Estimates, from a fitted model

# ML-estimated Vickers hardness [GPa]; ML-estimated volume per atom V₀ [Å^3]; ML-estimated formation enthalpy [eV/atom]
LuCo3Si 9, 13.60, -0.52
SnZn 1.2, 21.8, -0.02
Hf0.19Zr0.81B2 20, 10.17, -1.1
EuLaNiS3 2.6, 22.0, -1.9
ScRh3B0.9Si0.1 10, 13.55, -0.78
CeCo3C 7.0, 12.57, -0.33
ZrZnO3 9, 11.49, -3.0
Zn25Sc21 2.3, 18.60, -0.46
Co0.1Be3.9B 15, 7.95, -0.07
ScRh3B0.6C0.4 9, 13.33, -0.72
Ta0.73V0.27C 32, 10.63, -0.68
Fe6P7 10, 11.94, -0.52
Ba5Al2Ge2C2 2.7, 29.6, -0.37
BaMg4Ni2 3.0, 22.2, -0.13
Co2Hf3 8, 17.23, -0.37
Al4Cd3Hg2Te11 1.6, 31.7, -0.48
Nd(AlO2)3 13, 10.74, -3.6
LiNd(CO3)2 3.6, 11.05, -2.4
TeCo (Fm-3m, #225) 3.8, 17.81, -0.18
ErGa12 (Fm-3m, #225) 3.2, 18.34, -0.20
ErNbB4 (Pbam, #55) 20, 10.42, -0.8
C5HfNbRhTaZr 16, 11.62, -0.70
AsGdNb 5.3, 21.1, -1.0
Nd6Ti8NiO26 9, 11.93, -3.4
P63/mmc W0.33Co0.209Ni0.011Ru0.45 9, 13.68, -0.08
Re2B 18, 11.54, -0.23
Li2Ti2NiIrSi2 9, 12.90, -0.75
Ta0.39Nb0.61C 16, 10.99, -0.75
GdTlSi 2.9, 23.3, -0.50
Hf0.1Ta0.9B2 26, 8.98, -0.71
HfNbTiVSc 3.3, 19.15, -0.06
Ta2As 7.7, 16.88, -0.46